Machine-learning estimates, not calculations

Q: What does estimated r2SCAN+rVV10 give for W(100) [Im-3m] on a PdSb2(100) [Pa-3] substrate?
A: The work of separation is 3.13 J/m².